Estimates, from a fitted model

Table. ML-estimated formation enthalpy [eV/atom].
Mn2.95Sn0.05O4 is -2.03
Ag2 Y1 is -0.29
Au1 I1 S1 is 0.01
CoAs2.8324P0.0876 is -0.25
Ca5 F19 Fe3 is -3.47
Mg2GeH2O5 is -2.22
S4 Si1 Sr2 is -1.84
Ca1 Ga2 Mg1 Rh1 is -0.58
Al6 V1 is -0.17
EuFeGe2Cu2S7 is -0.81
O7 Pb2 Y2 is -2.36
Pd5 Sc1 is -0.50
B6 Co5 is -0.30
Au1 Nd3 O6 is -2.91
H6 La2 N5 Rb3 is -0.66
Cl4 Ge1 Rb2 is -1.69
Ti9ZnSb7 is -0.60
Sr(BrO3)2 (strontium bromate) is -0.82
Co1 O4 V1 is -1.88
Cs2 Er2 Ni2 S8 Sn1 is -1.37
Li2 N2 Nb2 O11 is -1.64
Mo0.85Pt2.15 is -0.23
Br6 Cd1 Cs4 is -1.86
CsO2P is -2.16
As1 Mn3 is -0.24
B4 Ge1 Sc1 (#65) is -0.46
Ca8 O24 Re2 Te3 is -2.40
Ge1 O4 V1 is -2.22
WN8 is 0.56
PS2 is -0.31
Cu10 Fe2 Gd1 (#63) is -0.02
K7NdTi4O13 is -2.82